## LaInO3/LaAl0.5In0.5O3 on Sr0.5Pb0.5TiO3(001)
an ML model of a dielectric-dependent hybrid + spin-orbit coupling results
remark: this method failed a lab check
barrier height for electrons going from the first layer to the second layer: 1.09 eV